None of the values below was calculated or measured; each is a machine-learned estimate of what the named method would yield. Some random noise has been added.

Property: interfacial work of separation; system: Au(001) bonded to zircon-type ZrSiO4(101) with H at 0.91 monolayer coverage in between (remark: not checked against measurements); ML-estimated r2SCAN value: 0.2 J/m².
ML-estimated HSE06 puts the complex binding energy (sum of the two neutral formation energies minus that of the neutral pair) for a pair of adjacent defects in bulk hexagonal BN comprising a single B vacancy and Ge at a site normally held by B at 5.30 eV.
What does ML-estimated r2SCAN give for the interfacial work of separation of Ti5Si3(10-10) (Mn5Si3 structure) covered first with N impurities at 1.2e15 cm⁻² and then with NiAl(110) (remark: not checked against measurements)? 1.35 J/m2.
Note on the Si-on-S substitution paired with substitutional Ru on the W site at nearest-neighbour distance in monolayer WS2: neutral-pair binding energy with ML-estimated HSE06 is about 1.7 eV.
